BaCaZnAs2 (space group Cmc2_1)
functional: ML-HSE06
optical dielectric constant: 9.1

LaAu3O6 (space group C2/m)
functional: ML-r2SCAN
optical dielectric constant: 6.01